Learned estimates of DFT results for possibly hypothetical materials (not simulated directly).

We ran ML-r²SCAN on La4NiPd (P21/m) and found that its resistivity–mean free path product (ρλ) is 22.1 ×10⁻¹⁶ Ω m².